1. SrTiO3/LaSc0.25In0.75O3 on YScO3(001): an ML model of a dielectric-dependent hybrid + spin-orbit coupling (remark: this method failed a lab check) conduction band offset ΔE_c (positive if lower in the first layer) 2.01 eV
2. β-Al₀.₅In₀.₂₅Ga₁.₂₅O₃/β-Ga₀.₅Al₁.₅O₃ heterostructure, (001) orientation, at the in-plane lattice constant of β-Al₁.₅In₀.₅O₃: an ML model of a dielectric-dependent hybrid + spin-orbit coupling (remark: this method failed a lab check) conduction band offset ΔE_c (positive if lower in the first layer) 1.08 eV
3. KNbO₃/AgNbO₃ heterostructure, (001) orientation, at the in-plane lattice constant of KTa₀.₂₅Nb₀.₇₅O₃: an ML model of a dielectric-dependent hybrid + spin-orbit coupling (remark: this method failed a lab check) conduction band offset ΔE_c (positive if lower in the first layer) 0.02 eV
4. β-AlIn0.25Ga0.75O3/β-Al1.5Ga0.5O3 on β-Al0.75Ga1.25O3(−201): an ML model of a dielectric-dependent hybrid + spin-orbit coupling (remark: this method failed a lab check) conduction band offset ΔE_c (positive if lower in the first layer) 0.64 eV
5. β-Al1.25Ga0.75O3/β-Al0.25In0.25Ga1.5O3 on β-AlGaO3(010): an ML model of a dielectric-dependent hybrid + spin-orbit coupling (remark: this method failed a lab check) conduction band offset ΔE_c (positive if lower in the first layer) -1.43 eV
6. SrZrO₃/CaGeO₃ heterostructure, (001) orientation, at the in-plane lattice constant of LaAlO₃: an ML model of a dielectric-dependent hybrid + spin-orbit coupling (remark: this method failed a lab check) conduction band offset ΔE_c (positive if lower in the first layer) -1.56 eV
7. β-Al₀.₇₅In₀.₅Ga₀.₇₅O₃/β-Al₁.₅In₀.₂₅Ga₀.₂₅O₃ heterostructure, (010) orientation, at the in-plane lattice constant of β-Al₀.₅Ga₁.₅O₃: an ML model of a dielectric-dependent hybrid + spin-orbit coupling (remark: this method failed a lab check) conduction band offset ΔE_c (positive if lower in the first layer) 1.09 eV
8. β-AlGa₀.₅In₀.₅O₃/β-Al₁.₂₅In₀.₅Ga₀.₂₅O₃ heterostructure, (−201) orientation, at the in-plane lattice constant of β-Al₁.₂₅Ga₀.₇₅O₃: an ML model of a dielectric-dependent hybrid + spin-orbit coupling (remark: this method failed a lab check) conduction band offset ΔE_c (positive if lower in the first layer) 0.36 eV